Learned estimates of DFT results for real and hypothetical materials.

With ML-r²SCAN+rVV10, we obtain for amorphous Zr0.67Ba0.19Ti0.14O1.81 (remark: a learned potential made the glass) an average number of nearest neighbors per cation of 6.52.